Surrogate-model predictions

hexagonal Pt2Ge(11-21) with a face-centered cubic Au(111) overlayer was studied in estimated r2SCAN+rVV10, where its work of separation equals 2.22 J/m². cubic LaB6(111) with a hexagonal Zr(0001) overlayer was studied in estimated r2SCAN+rVV10, where its work of separation equals 3.12 J/m².